# Properties predicted by machine learning for real and hypothetical materials

formula	method	remark	density [g/cm³]
non-crystalline Si₂₉.₉Zr₇.₉O₃₅.₅N₂₆.₇	ML-r²SCAN+rVV10	a learned potential made the glass	3.30
amorphous Si82Al18 oxynitride with 69% N	ML-r²SCAN+rVV10	a learned potential made the glass	2.93
amorphous Si70Al20Sr10 oxynitride with 20% N	ML-r²SCAN+rVV10	a learned potential made the glass	2.81
non-crystalline arsenic-selenium (72 at.% As and 28 at.% Se)	ML-r²SCAN+rVV10	a learned potential made the glass	4.61
amorphous Zr75Mo25 oxide	ML-r²SCAN+rVV10	a learned potential made the glass	5.50
amorphous Hf38Al26Ta27Sr9 oxide	ML-r²SCAN+rVV10	a learned potential made the glass	7.26
non-crystalline antimony-selenium-sulfur (52 at.% Sb, 45 at.% Se and 3 at.% S)	ML-r²SCAN+rVV10	a learned potential made the glass	5.40
non-crystalline germanium-antimony-selenium (11 at.% Ge, 55 at.% Sb and 34 at.% Se)	ML-r²SCAN+rVV10	a learned potential made the glass	5.58
non-crystalline Si-Mg-Al-Zn-O (cation ratio Si:Mg:Al:Zn = 43:34:13:10)	ML-r²SCAN+rVV10	a learned potential made the glass	2.96
amorphous N68Si32 oxide	ML-r²SCAN+rVV10	a learned potential made the glass	2.99
non-crystalline Sn-Ge-Ga-O (cation ratio Sn:Ge:Ga = 41:38:21)	ML-r²SCAN+rVV10	a learned potential made the glass	5.46
amorphous Si66Al22Zn12 oxide	ML-r²SCAN+rVV10	a learned potential made the glass	2.59
non-crystalline Ta-doped Al₂O₃ (10 cation % Ta)	ML-r²SCAN+rVV10	a learned potential made the glass	3.96
non-crystalline (Zr₀.₇₆Si₀.₂₄)O₂	ML-r²SCAN+rVV10	a learned potential made the glass	4.73
amorphous iron-potassium-boron (87 at.% Fe, 3 at.% K and 10 at.% B)	ML-DFT (r2SCAN)	a learned potential made the glass	7.10
amorphous Lu51Y39Ti10 oxide	ML-r²SCAN+rVV10	a learned potential made the glass	7.18
non-crystalline Bi-Ta-Zr-O (cation ratio Bi:Ta:Zr = 70:18:12)	ML-r²SCAN+rVV10	a learned potential made the glass	8.16
non-crystalline Si-Hf-Zr-La-O (cation ratio Si:Hf:Zr:La = 51:34:10:5)	ML-r²SCAN+rVV10	a learned potential made the glass	5.02
non-crystalline Si₃₂.₁Zr₂O₆₁.₃N₄.₆	ML-r²SCAN+rVV10	a learned potential made the glass	2.43
amorphous Ni56Zr8Fe32Al4	ML-DFT (r2SCAN)	a learned potential made the glass	8.10
amorphous P49Hf44Al7 oxynitride with 30% N	ML-r²SCAN+rVV10	a learned potential made the glass	5.67
amorphous In65As16Sn14W5 oxide	ML-r²SCAN+rVV10	a learned potential made the glass	6.49
amorphous Si97B3 oxynitride with 50% N	ML-r²SCAN+rVV10	a learned potential made the glass	2.70
non-crystalline silicon-antimony-tellurium-selenium (36 at.% Si, 10 at.% Sb, 33 at.% Te and 21 at.% Se)	ML-r²SCAN+rVV10	a learned potential made the glass	4.15